{"formula": "AsBaSb2Sr3", "sg": "C2, no. 5", "xc": "ML-hybrid DFT (HSE06)", "estimated band gap [eV]": 0.31}
{"formula": "Ga0.875In0.125As/In0.4375Ga0.5625As0.9375Sb0.0625 interface (substrate: GaAs(001))", "xc": "ML-HSE06 + SOC", "remark": "this method failed a lab check", "hole barrier from In0.125Ga0.875As into In0.4375Ga0.5625As0.9375Sb0.0625 [eV]": -0.23}
{"formula": "Be3La3NSe6Ti3", "sg": "Pmmn, no. 59", "xc": "ML-DFT (r2SCAN)", "bulk elastic modulus [GPa]": 88}
{"formula": "F6PRh", "sg": "P-1, no. 2", "xc": "ML-DFT (r2SCAN)", "effective mass of electrons [m_e]": 3.8}